| Crystal | Space group | Case | Method | Remark | Result |
|---|---|---|---|---|---|
| Pt5SnIn4 | Pmm2 | - | ML-r²SCAN, quasi-harmonic to first order | - | direction-averaged linear expansion coefficient α$_{L}$(300 K) computed with the r2SCAN functional 11.3 10⁻⁶/K |
| Y$_{4}$Ga$_{2}$CuBi$_{5}$ | Cmcm, No. 63 | - | ML-r²SCAN+rVV10 | - | predicted band gap 0.00 eV |
| SiO$_{2}$/HfO$_{2}$ (amorphous, oxide dipole layer with Ce/Th = 75/25) | - | - | ML-r²SCAN | a learned potential made the glass; this method failed a lab check; the HfO2 is largely crystalline | threshold-voltage change (ΔV$_{TH}$) -0.470 V |
| beta-LaS$_{2}$ | - | - | ML-HSE06 | - | predicted band gap 1.35 eV |
| Sc8Ti7N14 | C2/m | - | ML-r²SCAN | - | shear elastic modulus 180 GPa |
| a-ZrO$_{2}$/largely disordered Al$_{3}$Pt interface | - | - | ML-r²SCAN | a learned potential made the glass | W$_{sep}$ (unrelaxed) 2.54 J/m^2 |
| Ca$_{3}$Pa$_{2}$Se$_{8}$ | C2/m, No. 12 | neutral Ca vacancy defect (VCa), Ca-rich conditions | ML-r²SCAN+rVV10 | - | defect formation enthalpy ΔH$_{f}$ 6.53 eV |
| Tl$_{2}$GeMoF$_{12}$ | C2/m, No. 12 | - | ML-r²SCAN+rVV10 | - | predicted band gap 2.46 eV |
| LuFe$_{2}$Ge$_{2}$ | I4/mmm, No. 139 | - | ML-r²SCAN | - | shear elastic modulus 54 GPa |
| orthorhombic TiGe$_{2}$ (010) deposited on tetragonal FeGa$_{3}$ (101) | - | - | ML-r²SCAN+rVV10 with HSE06 band edges | this method failed a lab check | electron Schottky barrier 0.34 eV |
| bilayer PbCr$_{2}$Se$_{4}$ | - | - | ML-r²SCAN+rVV10 | this method failed a lab check | separation work 0.404 J/m^2 |
| NpPu$_{6}$O$_{12}$(10-11) | R-3, No. 148 | - | ML-r²SCAN | - | surface energy 1.11 J/m^2 |